Predictions of a model fitted to DFT for materials that may not exist (not first-principles results)

ML-r2SCAN with HSE06 band edges run on Al4Mg2Si5O18 (space group Cccm), As_Si defect, in the growth that favours it most (remark: further charges may be stable) finished: defect formation energy E^f for a mid-gap Fermi level = 1.47 eV
ML-r2SCAN+rVV10 run on La26Ge3BiAs16 (space group R3m) finished: ωp = 1.34 eV
ML-HSE06 + SOC run on junction between gallium antimonide and InxGa1−xP (x = 0.9375) on a (001) GaAs substrate (remark: this method failed a lab check) finished: conduction-band edge of In0.9375Ga0.0625P above that of GaSb = -0.28 eV
ML-r2SCAN+U run on Nb2Tc2TePtO12 (space group P-421c) finished: enthalpy of formation = -1.92 eV/atom
ML-HSE06 + SOC run on junction between aluminum antimonide and In0.25Al0.75As0.375Sb0.625 on a (001) GaSb substrate (remark: this method failed a lab check) finished: valence-band edge of AlSb above that of In0.25Al0.75As0.375Sb0.625 = 0.08 eV
ML-DFT-r2SCAN run on ScIr (space group Pm-3m), (110) surface finished: r²SCAN adsorption energy of H2O = -1.01 eV
ML-DFT-r2SCAN run on NbMnC(01-12) slab (space group P3m1) finished: surface energy = 2.10 J/m²
ML-DFT-HSE06 run on Ba2Ni2Pd2WO9 (space group Fdd2) finished: estimated energy band gap = 2.72 eV
ML-DFT-r2SCAN run on Nb4Al3Mn (space group P31m) finished: enthalpy of formation = -0.24 eV/atom
ML-DFT-r2SCAN run on Fe-Sn-Al-B metallic glass (40 at.% Sn, 16 at.% Al and 4 at.% B, balance Fe) (remark: a learned potential made the glass) finished: energy of formation ΔEf = 0.23 eV/atom
ML-DFT-HSE06 run on AgSrTeF (space group P4/nmm), V_Ag defect (remark: further charges may be stable) finished: ε(+/0) − Ev = 0.01 eV
ML-r2SCAN+rVV10 run on amorphous Y72Bi16P12 oxide (remark: a learned potential made the glass) finished: energy of formation ΔEf = -3.32 eV/atom
ML-r2SCAN+rVV10 run on Nb16ScSi4Te16 (space group I4/m) finished: estimated energy band gap = 0.00 eV
ML-r2SCAN+rVV10 with HSE06 band edges run on germanium monosulfide monolayer/graphite interface (remark: this method failed a lab check) finished: electron injection barrier = 1.55 eV
ML-DFT-r2SCAN run on LiNaAl2O4 (space group P-3m1), (01-12) surface finished: IP = 5.22 eV
ML-r2SCAN+rVV10 run on amorphous Bi66Y34 oxide (remark: a learned potential made the glass) finished: tensile modulus = 54 GPa
ML-DFT-r2SCAN run on W24As17Se10 (space group Cm), (001) surface finished: work function φ = 4.99 eV
ML-DFT-r2SCAN run on largely disordered ZnPb in contact with a-Al2O3 (remark: a learned potential made the glass) finished: unrelaxed Wad = 0.45 J/m²
ML-DFT-r2SCAN run on Cs2P2F (space group C2/m) finished: estimated energy band gap = 0.65 eV
ML-DFT-r2SCAN run on CoZr2N (space group P63/mmc), neutral V_N defect, N-rich finished: formation energy E_f = 4.06 eV
ML-DFT-r2SCAN run on PdHgAg4Sr2F12 (space group C2/c) finished: electron effective mass = 1.57 m_e
ML-DFT-r2SCAN run on MoCr18Zn17N36 (space group P-3m1) finished: enthalpy of formation = -0.40 eV/atom
ML-DFT-HSE06 run on HgNa2GeS4 (space group Pc), Al_Ge defect (remark: further charges may be stable) finished: ε(+/0) − Ev = 0.51 eV
ML-r2SCAN+rVV10 run on C (space group P63/mmc), dilute B_C defect finished: enthalpy of dissolution of the solute from its elemental form = 1.04 eV
ML-DFT-r2SCAN run on Y3P (space group I-4) finished: ωp = 1.13 eV
ML-DFT-r2SCAN run on Al4InZnAs5Te (space group P42/mnm) finished: G = 33.7 GPa
ML-r2SCAN+rVV10 run on Al3CdSb5 (space group C2) finished: bulk modulus K = 47.7 GPa
ML-DFT-HSE06 run on AlNH3PO4 (space group P-3m1) finished: electronic part of the relative permittivity (εel) = 2.42
ML-r2SCAN+U run on Zn7SrO12 (space group Im-3), paired Zn-on-Sr and Sr-on-Zn antisites, charge: 0 finished: site-exchange energy for two neighboring atoms = 2.76 eV
ML-DFT-r2SCAN run on CdCu2GeSe2Te2 (space group Pmn21) finished: isotopically pure average lattice thermal conductivity at 300 K (r2SCAN, BTE) = 3.6 W m-1 K-1
ML-DFT-r2SCAN run on amorphous SiO2/HfO2 with an oxide layer of 75% Po and 25% Pb (remark: a learned potential made the glass; this method failed a lab check; the HfO2 is largely crystalline) finished: change in threshold voltage = -0.854 V
ML-r2SCAN+rVV10 run on BaAg2 (011) deposited on Hf2Ge (101) (remark: this method failed a lab check) finished: work of interfacial separation = 1.68 J/m²